Surrogate-model predictions

1. lanthanum monotelluride (100) on an yttrium fluoride (010) substrate: ML-predicted r²SCAN+rVV10 (remark: this method failed a lab check: work of separation) work per unit area to separate the interface into two free surfaces 0.4 J/m2
2. ruthenium aluminide (111) on a titanium silicon carbide (0001) substrate: ML-predicted r²SCAN+rVV10 work per unit area to separate the interface into two free surfaces 6.21 J/m2
3. Pm-3m ScPt3(111) on P21/m Pt6Si5(001): ML-predicted r²SCAN+rVV10 work per unit area to separate the interface into two free surfaces 3.47 J/m2
4. LuPd(111) on a cubic niobium nitride (100) substrate: ML-predicted r²SCAN+rVV10 work per unit area to separate the interface into two free surfaces 1.88 J/m2
5. Mo3Ga(111) on a molybdenum digermanide (001) substrate: ML-predicted r²SCAN+rVV10 work per unit area to separate the interface into two free surfaces 4.31 J/m2
6. Ti3B4(001) on a lithium iodide (100) substrate: ML-predicted r²SCAN+rVV10 (remark: this method failed a lab check: work of separation) work per unit area to separate the interface into two free surfaces 0.64 J/m2
7. technetium(10-11) on a molybdenum(110) substrate: ML-predicted r²SCAN+rVV10 work per unit area to separate the interface into two free surfaces 5.58 J/m2
8. P63/mmc Hf(10-11) on R-3 MgPSe3(0001): ML-predicted r²SCAN+rVV10 (remark: this method failed a lab check: work of separation) work per unit area to separate the interface into two free surfaces 3.34 J/m2